Surrogate-model predictions for known or invented materials (not simulated directly):

crystal & symmetry & system & method & remark & result \\
\hline
LaCa₃Sr₁₀BO₁₆ & P321, #150 & T/K = 300 & ML-DFT-r2SCAN & - & phonon thermal conductivity of the isotopically pure crystal 2.4 W m-1 K-1 \\
amorphous Ge31Si14S55 & - & - & ML-DFT-r2SCAN & a learned potential made the glass & low-frequency dielectric constant 11 \\
amorphous phosphorus-selenium-sulfur (4 at.% P, 57 at.% Se and 39 at.% S) & - & - & ML-r²SCAN+rVV10 & a learned potential made the glass & density (d) 3.3 g/cm³ \\
YCu₂ on a H-terminated diamond(111) substrate & - & - & ML-r²SCAN with HSE06 band edges & this method failed a lab check & electron Schottky barrier 3.5 eV \\